Estimates, from a fitted model

Table. ML-estimated melting temperature T_m [K].
NdP3S9: 940
K2RbAlF6: 1200
Ta3Se4: 1800
Y3AlCuSe7: 1500
Eu3Tl2Zn3Ge3S13: 1300
F: 78
EuCdGeO4: 1600
HfH2S: 1600
ZrHf2Sb4 (Cmcm, orthorhombic): 1800
Tl2SI6: 590
LaFeSe3: 1400
I2O7: 460
TbCoSeF3: 1400
InGa2AgTe5: 1000
Sr2CO4 (Pnma, orthorhombic): 1700
K2CeBr5: 890
BaAgP3N6: 1500
K3Li4Cd3Ru2F21: 940
Zr18H10S4NO6F3: 1900
PtF2: 1000
EuAl6Ga4Fe3: 1200
Tl2Zr5 (R-3m, rhombohedral): 1700
GdCoSe3: 1400
HfRuSb: 2000